# ML estimates for possibly hypothetical materials

Task: estimate the ML-r2SCAN with HSE06 band edges result for barium-site thulium (Tm_Ba) in BaTa4O8(PO4)2 (space group I-42m) (defect formation energy minimized over growth conditions) (remark: further charges may be stable).
Answer: ΔH_f (E_F = E_VBM + E_g/2) 0.62 eV

Task: estimate the ML-r2SCANh result for ZnInCuSb4As (space group P-1).
Answer: high-frequency dielectric constant 15.7

Task: estimate the ML-r2SCAN result for the crystalline Ti3VC4/a-ZrO2 interface (remark: a learned potential made the glass; this method failed a lab check).
Answer: Φ_m,eff 4.37 eV

Q: What does ML-r2SCAN+rVV10 with HSE06 band edges give for Bi2OS2(001) covered by Ti5Se4(100) (remark: this method failed a lab check)?
A: The electron Schottky barrier is -0.46 eV.

Task: estimate the ML-r2SCAN result for NaCaAl3N4 (space group P-1).
Answer: modulus of elasticity in shear 89 GPa

Q: What does ML-r2SCAN+rVV10 give for Sr6S5 (space group C2/m)?
A: The incompressibility is 44.8 GPa.

Task: estimate the ML-r2SCAN result for amorphous W51B32Ta12Fe5 (remark: a learned potential made the glass).
Answer: formation energy per atom (E_form) 0.02 eV atom⁻¹

Task: estimate the ML-r2SCAN+rVV10 with HSE06 band edges result for the GdScO3(100)/Bi2Al4O9(010) heterointerface (remark: 4f levels left out).
Answer: VBO (GdScO3 relative to Bi2Al4O9) -0.20 eV

Task: estimate the ML-r2SCAN with HSE06's shift result for a-Ge0.44Ag0.2S0.18Se0.18 (remark: a learned potential made the glass; this method failed a lab check).
Answer: estimated E_Tauc 0.47 eV

Task: estimate the ML-r2SCAN+rVV10 result for a film of CdTe(110) on ZrMo2O8(001) (remark: this method failed a lab check).
Answer: work of separation per unit area 0.30 J m-2

Task: estimate the ML-r2SCAN result for the (100) surface of Cs2CuF6 (space group I4/mmm) (from the bulk band edges).
Answer: VBM depth below vacuum 7.99 eV

Task: estimate the ML-HSE06 result for Ca2GeO4 (space group Imma).
Answer: high-frequency dielectric constant 3.21

Q: What does ML-r2SCAN give for a Pr2Zn(MoO4)2(WO3)2(010) slab (space group P-1) (from the bulk band edges) (remark: 4f levels left out)?
A: The VBM depth below vacuum is 5.33 eV.

Q: What does ML-r2SCAN give for Zn12Cd4TeSe12S3 (space group P-43m)?
A: The estimated band-gap energy is 1.56 eV.

Task: estimate the ML-r2SCAN with HSE06 band edges result for gallium-site platinum (Pt_Ga) in Ga2S3 (space group P6_1) (remark: further charges may be stable).
Answer: (0/-1) thermodynamic transition level above the valence band edge 1.16 eV

Q: What does ML-r2SCAN+rVV10 give for Sr2CaHf3O9 (space group Pna21)?
A: The estimated band-gap energy is 4.82 eV.